# ML estimates for possibly hypothetical materials (not calculations)

BaCa4Si12Sn4C3 (Pmmn) by ML-r²SCAN => bulk modulus 69 GPa
Mn3Fe2TeO9 (P3c1) by ML-r2SCAN+U => bulk modulus 160 GPa
glassy 47.5Ta2O5–36.1BaO–16.4Al2O3 (mol%) by ML-r2SCAN+rVV10 (remark: a learned potential made the glass) => formation energy -3.17 eV/atom
HfRh3 on diamond(110) by ML-r2SCAN with HSE06 band edges (remark: this method failed a lab check) => electron barrier 4.25 eV
Mn3Al3V4FeRh5 (P-3m1) by ML-r²SCAN => predicted band gap 0.00 eV
Pt5Be4Cd (P4/mmm) by ML-r²SCAN => energy of formation -0.72 eV/atom
NiVMn4 (F-43m) by ML-r²SCAN => predicted band gap 0.00 eV
C20H24Cl2N8Zr (P42/m) by ML-r2SCAN+rVV10 => hole mass 8.0 m_e
PtInF6 (C2/m) by ML-r2SCAN and r2SCAN+rVV10 => static permittivity 5.76
RhSc3O6 (Ia-3), (Sc_Rh + Rh_Sc) defect complex, charge: 0 by ML-r²SCAN => energy to exchange two nearby atoms 0.32 eV
Bi(0001) on LaAlO3(11−20) (rhombohedral perovskite structure) by ML-r2SCAN+rVV10 (remark: this method failed a lab check) => work of separation 0.39 J/m²
BaF2(111)/GeS(001) interface, lattice match 2 by ML-r2SCAN+rVV10 (remark: this method failed a lab check) => work of separation 0.25 J/m²
ScTi4Fe12Ir5 (P3m1) by ML-r²SCAN => plasma frequency 2.34 eV
NbMo deposited on a-Al2O3 by ML-r²SCAN (remark: a learned potential made the glass) => unrelaxed work of separation 2.51 J/m²
glassy 68.9HfO2–11.1Nb2O5–20ZrO2 (mol%) by ML-r2SCAN+rVV10 (remark: a learned potential made the glass) => formation energy -3.53 eV/atom
glassy Ge28Sb21S27Si24 by ML-HSE06 (remark: a learned potential made the glass) => predicted gap without tail states 1.63 eV
Ni3Sn (I4/mmm), (001) surface by ML-r²SCAN => surface energy 1.83 J/m2
SrNi6Sb4 (P-6m2) by ML-r²SCAN => bulk modulus 118 GPa
In0.5Al0.5As0.9375Sb0.0625–InP heterointerface grown on InP(001) by ML-HSE06+SOC (remark: this method failed a lab check) => hole barrier from the first layer into the second 0.29 eV
LiCrSnSe4 (Pm) by ML-HSE06 => predicted band gap 1.00 eV
Cd(0001) on LaAlO3(11−20) (rhombohedral perovskite structure) by ML-r2SCAN+rVV10 (remark: this method failed a lab check) => work of separation 0.63 J/m²
Tl4YAc3S8 (P2_1), (100) surface plane, from the bulk band edges by ML-HSE06 => ionization energy 4.90 eV
RbSc3H10 (Pmma) by ML-r²SCAN => energy of formation -0.53 eV/atom
BaSnO3/SrZr0.5Ge0.5O3 on KNbO3(001) by an ML model of a dielectric-dependent hybrid+SOC (remark: this method failed a lab check) => electron barrier from the first layer into the second 3.22 eV
MgRhSn (F-43m), (110) surface plane by ML-RPBE => adsorption energy of O by RPBE -0.12 eV
stack of two LuSe3 monolayers by ML-r2SCAN+rVV10 (remark: this method failed a lab check) => work of separation 0.385 J/m²
VNiCuZn (P4mm), (111) surface plane by ML-RPBE => adsorption energy of C by RPBE 1.79 eV
NaSc2PS2 (R-3m), at 300 K by ML-r²SCAN => isotopically pure lattice thermal conductivity 6.4 W/(m K)
glassy Al59Se19Te12S10 by ML-r2SCAN+rVV10 (remark: a learned potential made the glass) => formation energy -0.54 eV/atom
glassy S28Sb30Te28Se14 by an ML model of a learned potential => density 4.98 g/cm³
glassy Nb0.55Al0.25B0.2O1.871N0.119 by ML-r2SCAN with HSE06's shift (remark: a learned potential made the glass; this method failed a lab check) => predicted Tauc gap 4.04 eV
glassy 51.4Y2O3–28.8Nb2O5–19.8ZrO2 (mol%) by ML-r2SCAN+rVV10 (remark: a learned potential made the glass) => Young's modulus 110 GPa